Surrogate-model predictions

With ML-DFT (r2SCAN), we obtain for Ru migration by the interstitial mechanism in HfO2 (Pca21) (polar orthorhombic, charge +1) a migration barrier of 2.46 eV.
With estimated hybrid DFT (HSE06), we obtain for magnesium substituting for carbon adjacent to the hydrogen interstitial in 3C-SiC (remark: shallow levels aren't counted) a transition level below conduction band (+1/0) of 1.31 eV.
With ML-hybrid DFT (HSE06), we obtain for strontium substituting for lanthanum adjacent to the lithium interstitial in rhombohedral LaAlO<sub>3</sub> (#167) (remark: shallow levels aren't counted) a transition level above valence band (+1/0) of 0.1 eV.
Calculations on titanium substituting for indium adjacent to a phosphorus self-interstitial in zinc-blende InP (#216) with surrogate hybrid DFT (HSE06) (remark: shallow levels aren't counted) yield a transition level above valence band (+2/+1) of 0.43 eV.